These calculated values have been blurred a little, so none is exact

approximate HSE06 run on zinc-blende gallium arsenide (F-43m, No. 216), sulfur–nitrogen defect pair (SAs–NAs) finished: pairing energy (neutral defects, energy released on pairing) = -0.25 eV
approximate HSE06 run on 3C-silicon carbide (F-43m, No. 216), vacancy–oxygen defect pair (VSi–OC) (remark: v_Si can rearrange into a lower defect) finished: pairing energy (O_C^+ + V_Si^- → (O_C-V_Si)^0, energy released on pairing) = 4.27 eV
approximate HSE06 run on hafnium oxide (Pca2_1, No. 29), tantalum–strontium defect pair (TaHf–SrHf) finished: pairing energy (Sr_Hf^2- + Ta_Hf^0 → (Sr_Hf-Ta_Hf)^2-, energy released on pairing) = 0.48 eV
approximate HSE06 run on HfZrO4 (Pc), C on O's site next to Si on Hf's site, an ordered alloy (remark: the host may rearrange around C_O–Si_Hf(+6); C_O–Si_Hf(+6) may not be converged; the host may rearrange around C_O(+6); C_O(+6) may not be converged) finished: pairing energy (Fermi level at the host's own trapped hole's level, energy released on pairing) = 2.13 eV
approximate HSE06 run on diamond cubic silicon (Fd-3m, No. 227), antimony–phosphorus defect pair (SbSi–PSi) finished: pairing energy (P_Si^+ + Sb_Si^+ + 2 e⁻ → (P_Si-Sb_Si)^0, energy released on pairing) = -0.11 eV